phosphorene monolayer on a Ta2Se electrode by ML-r²SCAN+rVV10 => rigid work of separation 0.35 J/m^2
Ru(0001) on RuO2(101) (rutile structure) by ML-r²SCAN+rVV10 (remark: this method failed a lab check) => interfacial work of separation 3.07 J/m^2
Ni2SY8 (110) (C2/m, #12) by ML-RPBE => DFT (RPBE) adsorption energy for H* -0.94 eV
Rh, dilute Ta dopant by ML-r2SCAN => solution energy relative to the elemental solute -2.29 eV
Mg2P4SiSn (I-4, #82), As replacing Sn by ML-r²SCAN with HSE06 band edges (remark: further charges may be stable) => (+/0) CTL above the VBM 1.61 eV
LiMg2MoO10VZr (P-1, #2) by ML-PBE0 (remark: without LO-TO splitting) => highest Γ-point phonon frequency 982 cm^-1
Ba2Au7Zn (P-4m2) by ML-r²SCAN, quasi-harmonic to first order => direction-averaged linear expansion coefficient α_L(300 K) computed with the r2SCAN functional 17.4 ppm/K
F10Ga2Ge (P2_1/c, #14) by ML-r²SCAN and r²SCAN+rVV10 => ion-clamped dielectric constant 2.20
H3Tb (110) (Pmmn, #59) by ML-r2SCAN => surface energy σ 0.86 J/m^2
CaTa6O16 (Cm) by ML-r²SCANh => ion-clamped dielectric constant 4.62
Sb3InO6 (P2/m) by ML-r2SCAN => effective hole mass 1.99 m_e
non-crystalline germanium hafnium silicon bismuth oxide (Hf/(Ge+Hf+Si+Bi) = 0.28, Si/(Ge+Hf+Si+Bi) = 0.07, Bi/(Ge+Hf+Si+Bi) = 0.05) by ML-r2SCAN (remark: a learned potential made the glass) => low-frequency dielectric constant 9.4
Li2O2Pd (213) (I4/mmm, #139) by ML-r2SCAN => E_vac − E_VBM 4.28 eV
Rb2S3Sn2 (P2/m, #10) by ML-r2SCAN => bulk modulus 15.7 GPa
Pm-3m NdHg(110) on I41/amd YVO4(100) by ML-r²SCAN+rVV10 with HSE06 band edges (remark: this method failed a lab check; 4f levels left out) => E_c − E_F at the interface 0.30 eV
NiAs(10-11)/MgTe(10-10) interface by ML-r²SCAN+rVV10 with HSE06 band edges (remark: this method failed a lab check) => E_c − E_F at the interface 1.76 eV
Cr5Cu4Ir5Si6 (Cm, #8) by ML-r2SCAN => plasma frequency ω_p 1.73 eV
a-Hf–Zr–La–O–N (18.7 at.% Hf, 12.2 at.% Zr, 7.3 at.% La, 39.5 at.% O and 22.2 at.% N) by ML-r²SCAN+rVV10 (remark: a learned potential made the glass) => ρ 7.72 g/cm^3
Ce(001) on ThO2(110) (fluorite structure) by ML-r²SCAN+rVV10 with HSE06 band edges => E_c − E_F at the interface 1.63 eV
CeRhSb (10-12) (P6_3/mmc, #194) by ML-r2SCAN => r²SCAN adsorption energy of F -2.31 eV
LaMgNiOSr (P4mm, #99) by ML-r2SCAN => plasma frequency ω_p 3.24 eV
RbNaMgP2O7 (P-1) by ML-r2SCAN => r2SCAN electronic dielectric constant 2.34
TiCuZn2 (P4/mmm) by ML-r2SCAN => plasma frequency ω_p 5.20 eV
non-crystalline aluminum tantalum titanium oxide (Al0.87Ta0.07Ti0.06O1.6) by ML-r2SCAN (remark: a learned potential made the glass) => low-frequency dielectric constant 10.1
NSc3Sn (110) (P4/mbm, #127) by ML-r2SCAN => surface energy σ 1.37 J/m^2
Pd3Se8Ta2 (Pbam, #55), Er replacing Pd, in the growth that favours it most by ML-r²SCAN with HSE06 band edges (remark: further charges may be stable) => formation energy (E_F = E_g/2) 1.64 eV
amorphous B48Al28Hf24 oxide by ML-r²SCAN with HSE06's shift (remark: a learned potential made the glass; this method failed a lab check) => predicted Tauc gap 6.20 eV
Al3F7O (R3, #146) by ML-r2SCAN => total (electronic + ionic) dielectric constant 5.24
CoNi2O6Ta (P1, #1) by ML-r²SCAN+U and HSE06 => total (electronic + ionic) dielectric constant 17.1
TlScSe2 (R-3m) by ML-HSE06 => ion-clamped dielectric constant 8.3
Au6IrRh2 (C2/m, #12) by ML-r2SCAN => enthalpy of formation 0.12 eV/atom
BaGe3HfO9 (P-6c2, #188) by ML-r2SCAN (remark: without LO-TO splitting) => highest Γ-point phonon frequency 925 cm^-1